Values estimated by a neural network for known or invented materials (not calculations)

C<sub>24</sub>H<sub>40</sub>LiCr<sub>2</sub>O<sub>4</sub> in P-1 | ML-r2SCAN + spin-orbit coupling | r2SCAN+SOC band gap 1.73 eV
Sr<sub>4</sub>PtO<sub>6</sub> in R-3c | ML-DFT (r2SCAN) | stiffness matrix element C<sub>13</sub> 59 GPa
C<sub>8</sub>H<sub>7</sub>SrNTe<sub>5</sub> in P-1 | ML-r2SCAN+rVV10 | predicted E<sub>g</sub>^dir 0.86 eV
Er<sub>2</sub>Fe<sub>12</sub>Bi<sub>7</sub> in P-6 | ML-DFT (r2SCAN) (remark: 4f moments left out) | logarithmic derivative of the magnetic moment with respect to volume 0.60